- monolayer TiS3 on Rh(110): ML-r²SCAN+rVV10 unrelaxed work of separation 3.1 J/m²
- ML MoSSe (S side down) contacted by Al(111): ML-r²SCAN+rVV10 unrelaxed work of separation 0.5 J/m²
- ML GaTe contacted by Pb(111): ML-r²SCAN+rVV10 unrelaxed work of separation 0.3 J/m²
- ML SnS2 contacted by MoSi2(110): ML-r²SCAN+rVV10 unrelaxed work of separation 2.6 J/m²
- monolayer GeSe on Bi(0001): ML-r²SCAN+rVV10 unrelaxed work of separation 0.4 J/m²
- ML α-In2Se3 (tetrahedral In down) contacted by TaSe2: ML-r²SCAN+rVV10 unrelaxed work of separation 0.2 J/m²
- ML SnSe2 contacted by W(111): ML-r²SCAN+rVV10 unrelaxed work of separation 6.4 J/m²
- ML antimonene contacted by Pb(111): ML-r²SCAN+rVV10 unrelaxed work of separation 0.4 J/m²
- ML PtSe2 contacted by TiTe2: ML-r²SCAN+rVV10 unrelaxed work of separation 0.3 J/m²
- ML GaS contacted by Al(111): ML-r²SCAN+rVV10 unrelaxed work of separation 0.3 J/m²
- monolayer PtSe2 on Rh(100): ML-r²SCAN+rVV10 unrelaxed work of separation 1.9 J/m²
- ML TiS3 contacted by NiSi2(110): ML-r²SCAN+rVV10 unrelaxed work of separation 0.6 J/m²
- ML PdSe2 contacted by Td-WTe2: ML-r²SCAN+rVV10 unrelaxed work of separation 0.3 J/m²
- monolayer ZrNCl on Bi(0001): ML-r²SCAN+rVV10 unrelaxed work of separation 0.2 J/m²
- ML SnS2 contacted by Cu(111): ML-r²SCAN+rVV10 unrelaxed work of separation 2.0 J/m²
- ML GaSe contacted by TiC(100): ML-r²SCAN+rVV10 unrelaxed work of separation 0.4 J/m²
- ML α-In2Se3 (tetrahedral In down) contacted by Al(100): ML-r²SCAN+rVV10 unrelaxed work of separation 0.3 J/m²
- monolayer GaSe on Cd(10-10): ML-r²SCAN+rVV10 unrelaxed work of separation 0.3 J/m²
- ML ZrS2 contacted by CoSi2(110): ML-r²SCAN+rVV10 unrelaxed work of separation 0.8 J/m²
- ML MoSi2N4 contacted by Cu(110): ML-r²SCAN+rVV10 unrelaxed work of separation 0.5 J/m²
- ML MoSe2 contacted by VN(100): ML-r²SCAN+rVV10 unrelaxed work of separation 0.6 J/m²
- ML GaS contacted by Pd(111): ML-r²SCAN+rVV10 unrelaxed work of separation 1.2 J/m²
- ML WSSe (Se side down) contacted by Ni(111): ML-r²SCAN+rVV10 unrelaxed work of separation 1.0 J/m²
- monolayer BiOI on Ga(010): ML-r²SCAN+rVV10 unrelaxed work of separation 0.3 J/m²
- monolayer WSi2N4 on ZrSiTe: ML-r²SCAN+rVV10 unrelaxed work of separation 0.3 J/m²
- ML GaTe contacted by WSi2(110): ML-r²SCAN+rVV10 unrelaxed work of separation 0.9 J/m²
- monolayer h-BN on VS2: ML-r²SCAN+rVV10 unrelaxed work of separation 0.3 J/m²
- ML GeS contacted by Sn(101): ML-r²SCAN+rVV10 unrelaxed work of separation 0.5 J/m²
- ML GaTe contacted by CoSi2(110): ML-r²SCAN+rVV10 unrelaxed work of separation 0.6 J/m²
- ML PtS2 contacted by Ru(11-20): ML-r²SCAN+rVV10 unrelaxed work of separation 4.7 J/m²
- ML ZrSe3 contacted by Pt(111): ML-r²SCAN+rVV10 unrelaxed work of separation 1.7 J/m²
- ML α-In2Se3 (octahedral In down) contacted by Co(10-10): ML-r²SCAN+rVV10 unrelaxed work of separation 3.1 J/m²